These calculated values have been blurred a little, so none is exact

[approximate HSE06] HfZrO4 (space group Pc), nitrogen-magnesium pair (N_{O}–Mg_{Hf}), chemically ordered alloy (remark: the host may rearrange around Mg_Hf–N_O(0)): (0/-1) acceptor level above the valence band = 2.37 eV
[approximate HSE06] monoclinic HfO2 (space group P21/c), F on O's site next to Sn on Hf's site: (+1/-1) transition level above the valence band = 3.51 eV
[approximate HSE06] α-Al2O3, calcium-carbon pair (Ca_{Al}–C_{Al}) (remark: C_Al–Ca_Al(-4) has rearranged away from the named sites; the host may rearrange around C_Al–Ca_Al(-4); C_Al–Ca_Al(-4) may not be converged): (-3/-4) transition level above the valence band = 7.05 eV
[approximate HSE06] HfSiO4 (space group I41/amd), La on Hf's site next to N on O's site: (-1/-2) double acceptor level above the valence band = 2.98 eV
[approximate HSE06] InGaZnO4 (space group P2/m), zinc-nitrogen pair (Zn_{Ga}–N_{O}), chemically ordered alloy (remark: N_O–Zn_Ga(+3) may not be converged; the host may rearrange around N_O–Zn_Ga(+2)): (+3/+2) triple donor level above the valence band = 1.34 eV
[approximate HSE06] wurtzite GaN (space group P63mc), Mn on Ga's site next to a vacancy of N: (+3/+2) triple donor level above the valence band = 0.32 eV
[approximate HSE06] 4H-SiC, fluorine-boron pair (F_{i}–B_{C}): (0/-2) transition level above the valence band = 2.45 eV
[approximate HSE06] α-SnO, vacancy-indium pair (Va_{Sn}–In_{Sn}): (-1/-3) transition level above the valence band = 0.41 eV